ML estimates for materials that may not exist (not first-principles results)

Crystal, Space group, Method, Optical anisotropy Δn
Ca3SrTe4, P21212, ML-r²SCAN and r²SCAN+rVV10, 0.01